According to ML-r2SCAN+rVV10, trigonal rubidium lithium plutonium chloride RbLiPuCl₆ (P312) has a valence-band hole effective mass within the ab plane of 11.2 m0.

At the ML-r2SCAN level, Ba10N5BrCl4 (R-3m) shows a valence-band hole effective mass within the ab plane of 2.05 m0.

At the ML-r2SCAN level, rhombohedral ordered Zr₂Te₀.₅S₀.₅N₂ (R3) shows a valence-band hole effective mass within the ab plane of 0.57 m0.

According to ML-r2SCAN, tetragonal YBi₂TeClO₃ (P-4) has a valence-band hole effective mass within the ab plane of 0.49 m0.

According to ML-r2SCAN+U, CaFe2F6 (P42/mnm) has a valence-band hole effective mass within the ab plane of 29.6 m0.

At the ML-r2SCAN+U level, trigonal barium gallium niobium oxide Ba₂GaNbO₆ (P-3m1) shows a valence-band hole effective mass within the ab plane of 1.93 m0.

At the ML-r2SCAN level, tetragonal sodium calcium protactinium sulfide Na₂CaPaS₄ (I-4m2) shows a valence-band hole effective mass within the ab plane of 12.5 m0.

According to ML-r2SCAN+rVV10, trigonal magnesium ruthenium iodide MgRuI₆ (P-31m) has a valence-band hole effective mass within the ab plane of 2.38 m0.

At the ML-r2SCAN level, AcInUO6 (P-31c) shows a valence-band hole effective mass within the ab plane of 3.12 m0.

At the ML-r2SCAN+rVV10 level, CeAgSeO (R-3m) shows a valence-band hole effective mass within the ab plane of 12.3 m0.

At the ML-r2SCAN+rVV10 level, tetragonal MgIn₂Se₄ (magnesium indium selenide) (P-42m) shows a valence-band hole effective mass within the ab plane of 0.82 m0.

At the ML-r2SCAN+rVV10 level, rhombohedral magnesium scandium bromide MgSc₇Br₁₂ (R-3) shows a valence-band hole effective mass within the ab plane of 9.1 m0.

At the ML-r2SCAN level, TlRu(WO4)2 (R-3) shows a valence-band hole effective mass within the ab plane of 3.6 m0.

At the ML-r2SCAN+U level, rhombohedral Ca₃B₇O₁₃F (R3c) shows a valence-band hole effective mass within the ab plane of 14.5 m0.

According to ML-r2SCAN+rVV10, Cs2NbI2Br4 (I4/mmm) has a valence-band hole effective mass within the ab plane of 4.5 m0.

At the ML-r2SCAN level, tetragonal Cu₂CoGeS₄ (copper cobalt germanium sulfide) (I-4) shows a valence-band hole effective mass within the ab plane of 1.11 m0.

According to ML-r2SCAN, rhombohedral lead palladium oxide Pb₄PdO₆ (R-3c) has a valence-band hole effective mass within the ab plane of 1.80 m0.

At the ML-r2SCAN+U level, tetragonal barium tin copper oxide BaSnCu₂O₅ (P4/mmm) shows a valence-band hole effective mass within the ab plane of 1.31 m0.

According to ML-r2SCAN+rVV10, rhombohedral In₃TeS₃Cl (R3m) has a valence-band hole effective mass within the ab plane of 0.83 m0.

At the ML-r2SCAN+U level, rhombohedral Mn₃VSb₂(PO₄)₆ (R3) shows a valence-band hole effective mass within the ab plane of 12.1 m0.

At the ML-r2SCAN level, rhombohedral potassium niobium nitride KNbN₂ (R-3m) shows a valence-band hole effective mass within the ab plane of 0.35 m0.

At the ML-r2SCAN level, tetragonal rubidium sodium tin fluoride Rb₂NaSnF₆ (I4/m) shows a valence-band hole effective mass within the ab plane of 10.4 m0.

At the ML-r2SCAN level, trigonal Cs₃Y(AsO₄)₂ (P-3m1) shows a valence-band hole effective mass within the ab plane of 8.8 m0.

At the ML-r2SCAN+rVV10 level, tetragonal Cs₂PdCl₄ (caesium tetrachloropalladate(II)) (P4/mmm) shows a valence-band hole effective mass within the ab plane of 11.7 m0.

According to ML-r2SCAN, Li4Cu3MoO8 (R-3m) has a valence-band hole effective mass within the ab plane of 2.49 m0.

According to ML-r2SCAN+rVV10, RbKGeBr4 (I4mm) has a valence-band hole effective mass within the ab plane of 0.103 m0.

According to ML-r2SCAN+rVV10, tetragonal RbAlPo₂ (I4/mcm) has a valence-band hole effective mass within the ab plane of 0.67 m0.

At the ML-r2SCAN level, trigonal ordered K₄.₅Na₁.₅Zn₀.₂₅Cd₀.₇₅F₈ (P-31m) shows a valence-band hole effective mass within the ab plane of 28.1 m0.

At the ML-r2SCAN+U+rVV10 level, (NH4)2CrO(P2O7) (P4bm) shows a valence-band hole effective mass within the ab plane of 11.8 m0.

At the ML-r2SCAN level, RaGa2O4 (P6322) shows a valence-band hole effective mass within the ab plane of 8.6 m0.

At the ML-r2SCAN level, rhombohedral LaVN₂Se (R32) shows a valence-band hole effective mass within the ab plane of 0.87 m0.

At the ML-r2SCAN level, AgAsS2 (R-3) shows a valence-band hole effective mass within the ab plane of 2.19 m0.